thorium titanate in C2/c, monoclinic
functional: ML-r2SCAN
electronic permittivity by r2SCAN: 5.27

BaZnNpO5 in C2/c, monoclinic
functional: ML-r2SCAN
electronic permittivity: 4.38

Y2MgGeO6 in Pmc21, orthorhombic
functional: ML-r²SCANh
electronic permittivity: 3.51

LaYCrN4 in P21/m, monoclinic
functional: ML-r2SCAN
electronic permittivity: 6.85

Sr3HfZr2Se9 in Cmcm
functional: ML-r2SCAN
electronic permittivity by r2SCAN: 8.8

K5V10S27F in Pm
functional: ML-r2SCAN
electronic permittivity by r2SCAN: 7.60

C11H17NO3S in Amm2
functional: ML-HSE06
electronic permittivity: 2.48

KFeVS3 in P21/m
functional: ML-r²SCAN and PBEsol+U
electronic permittivity: 10.1

Fr4SeCl2 in Cmmm, orthorhombic
functional: ML-r2SCAN
electronic permittivity by r2SCAN: 3.00

InGaSe2S in Cmc21, orthorhombic
functional: ML-r2SCAN
electronic permittivity by r2SCAN: 6.86

YNb2O5N in P21/c
functional: ML-r²SCAN+U and HSE06
electronic permittivity: 5.53

C16H14O2 in P21212, orthorhombic
functional: ML-HSE06
electronic permittivity: 2.92

GaAl4P5 in Cmc21, orthorhombic
functional: ML-r2SCAN
electronic permittivity: 7.75

ScInS3 in P3m1, trigonal
functional: ML-HSE06, on the structure from HSEsol
electronic permittivity in HSE06: 5.95

Na2MgGeO4 in Pc, monoclinic
functional: ML-r2SCAN
electronic permittivity by r2SCAN: 2.60

MgMn4P2S3O22 in P-1
functional: ML-HSE06, on the structure from r²SCAN+U
electronic permittivity: 3.75